Estimates, from a fitted model

Columns: ML-estimated second-order elastic constant C11 [GPa]; ML-estimated coefficient of thermal conductivity [W/(m K)]; ML-estimated bulk modulus [GPa]; ML-estimated polycrystalline shear modulus [GPa]
intermetallic PrCoIn5 130 42.2 73 38.7
intermetallic Pt7Al 330 36.3 273 74
zinc hydride 39 5.01 23.2 15.6
cadmium strontium oxide Cd0.75Sr0.25O 200 3.70 128 52
Gd2CdCl4C 70 1.04 39.2 17.6
ytterbium indium arsenide Yb3In4As7 (F-43m) 110 3.02 67 27.0
titanium silicide Ti3Si 210 11.6 127 70
Fm-3m Nd0.75Y0.25As 170 2.72 79 49.3
Sr3Cu2Mn2O5S2 170 2.14 94 47.4
LaMn2Fe4B6C 340 7.6 195 120
P4/mmm Tb2Sb8Pd 120 10.4 65 30.1
magnesium chromium oxide Mg2.4Cr0.6O4 210 4.50 125 65
sodium copper selenide Na1.458Cu0.342Se 44 1.74 26.9 13.2
Mn1.83Fe1.17Se4 60 1.69 42.7 24.4
strontium copper niobium oxide Sr3CuNb2O9 240 2.21 142 66
HoCo4Sb12 180 4.34 94 58
manganese lead oxide Mn2PbO4 140 1.95 104 49.9
Si0.08Zr0.92O 340 5.6 196 100
P4/nmm FPS 23 3.36 11.0 7.8
calcium oxide Ca2O (Pn-3m) 75 78 42.1 16.2
intermetallic Ta0.9Fe0.1 290 20.0 207 77
DyNiIn5 130 45.1 73 35.3
MnNi2B2N 330 18.6 197 100
iron cobalt oxide Fe0.912Co0.038O (Fm-3m) 240 5.1 159 50
cerium aluminum copper germanide CeAl4CuGe2 150 17.0 84 48.8
sodium tin iodide NaSn3I13 16 0.429 9.4 4.93
cesium sodium mercury chloride Cs2NaHg2Cl7 39 0.405 21.0 8.4
intermetallic NbNi0.9024Pd0.0376 280 16.1 202 70
Fe0.78Li0.22 150 34.1 106 51
potassium sodium scandium bromide KNa3ScBr7 30 0.66 16.0 8.3
La2Ti3PbO10 260 1.38 127 69
intermetallic Ru0.98Co0.02 543 89 320 187